Machine-learning estimates, not calculations

[estimated DFT-HSE06] beta-silicon nitride, Sr_Si–Mg_Si complex (remark: shallow levels aren't counted): ε(-1/-2) − Ev = 1.76 eV
[surrogate DFT-HSE06] HfO2 in P21/c, As migration by the interstitial mechanism, monoclinic, charge +1: migration barrier = 2.61 eV
[surrogate DFT-HSE06] h-boron nitride in P63/mmc, Si_B–Sc_B complex: binding energy for (Sc_B-Si_B)^{0} formed from Sc_B^{0} + Si_B^{0} (energy released on pairing) = 0.6 eV
[estimated DFT-HSE06] α-quartz silica, Be_i–Te_O complex (remark: shallow levels aren't counted): ε(+3/+2) − Ev = 0.04 eV
[ML-predicted DFT-HSE06] zinc telluride, Sb_i diffusion, charge state +1: migration barrier = 0.56 eV
[ML-DFT-HSE06] monoclinic ordered Hf0.5Zr0.5O2 in Pc, Y_Zr–Sc_Zr complex, ordered mixed crystal (remark: shallow levels aren't counted): Ec − ε(+1/0) = 5.04 eV
[surrogate DFT-HSE06] 3C-SiC in F-43m, N on Si's site next to interstitial Li (remark: shallow levels aren't counted): ε(+1/0) − Ev = 1.84 eV
[ML-DFT-HSE06] romarchite (tin monoxide), Si_Sn–Cu_Sn complex (remark: shallow levels aren't counted): ε(0/-1) − Ev = 0.35 eV